Values estimated by a neural network for real and hypothetical materials (not calculations):

ML-r²SCAN run on RuGa2 (I4/mcm), Ru and Ga on each other's sites, charge: 0 finished: swap energy ΔE_swap for two nearby atoms = 2.24 eV
ML-r²SCAN run on Al5Sr (No. 63), pair of Al_Sr and Sr_Al antisite defects, charge: 0 finished: swap energy ΔE_swap for two nearby atoms = 2.46 eV
ML-r²SCAN run on ScLaGe3 (No. 194), pair of Sc_Ge and Ge_Sc antisite defects, charge: 0 finished: swap energy ΔE_swap for two nearby atoms = 2.67 eV
ML-r²SCAN run on bismuth copper oxysulfide (No. 129), pair of Bi_Cu and Cu_Bi antisite defects, charge: 0 finished: swap energy ΔE_swap for two nearby atoms = 3.42 eV